Estimates from a network trained on simulations for possibly hypothetical materials:

We ran ML-r2SCAN+rVV10 with HSE06 band edges on P63/mmc Cr2AlC(0001) on P4/nmm AgLaOS(001) (remark: this method failed a lab check) and found that its n-type barrier height is 1.08 eV.

We ran ML-r2SCAN+rVV10 with HSE06 band edges on P4/mmm FePt(001) on Pm-3m KTaO3(110) (remark: this method failed a lab check) and found that its n-type barrier height is -0.16 eV.

We ran ML-r2SCAN+rVV10 with HSE06 band edges on TiW(100) [Fd-3m] [bcc (100)] on top of SiO2(100) [I-42d] (remark: this method failed a lab check) and found that its n-type barrier height is 2.66 eV.

When NbAs(001) [I4_1md] on top of Sr2TiO4(001) [I4/mmm] is calculated with ML-r2SCAN+rVV10 with HSE06 band edges (remark: this method failed a lab check), the n-type barrier height is -0.02 eV.